YZn2HfCl2 (I4mm) | ML-DFT (r2SCAN) | minimum plasma frequency: 0.96 eV
Ba2PtAgAl4 (Amm2) | ML-DFT (r2SCAN) | minimum plasma frequency: 2.90 eV
Ca3Ni4Cd7 (C2/m, monoclinic) | ML-DFT (r2SCAN) | minimum plasma frequency: 3.22 eV
RaRhIrO6 (P312) | ML-DFT (r2SCAN) | minimum plasma frequency: 0.30 eV
SrCu2In3 (P6/mmm, hexagonal) | ML-DFT (r2SCAN) | minimum plasma frequency: 5.64 eV
Ca3Cu2Sn3 (C2/m, monoclinic) | ML-DFT (r2SCAN) | minimum plasma frequency: 2.95 eV
CaPdPtGa2 (P4/nmm, tetragonal) | ML-DFT (r2SCAN) | minimum plasma frequency: 3.66 eV
Al3Rh2 (C2/m, monoclinic) | ML-DFT (r2SCAN) | minimum plasma frequency: 3.81 eV
SrPrGe4Rh2 (P-1) | ML-DFT (r2SCAN) | minimum plasma frequency: 2.59 eV
Ca5MgZn6 (P4/ncc, tetragonal) | ML-DFT (r2SCAN) | minimum plasma frequency: 4.82 eV
Hf4Ti5Fe2 (P2/m, monoclinic) | ML-DFT (r2SCAN) | minimum plasma frequency: 1.67 eV
Ca3LaSb4Ir3Pd11 (P-4m2, tetragonal) | ML-DFT (r2SCAN) | minimum plasma frequency: 1.91 eV